Output of a DFT surrogate for known or invented materials (not first-principles results):

crystal & symmetry & case & functional & remark & result \\
\hline
WOs3Ni3 & P63/m & (12-30) surface & ML-r2SCAN meta-GGA & - & work function φ 5.1 eV \\
Ag(111) on La2SiO5(−101) (X1 oxyorthosilicate structure) & - & - & ML-r2SCAN+rVV10 & this method failed a lab check & interfacial cleavage energy 0.7 J/m² \\
La3Ag3In & C2/m & - & ML-r2SCAN meta-GGA & - & E$_{f}$ -0.3 eV per atom \\
(001) tetragonal InSiO$_{3}$ surface & #91 & - & ML-r2SCAN meta-GGA & - & VBM depth below vacuum 5.8 eV \\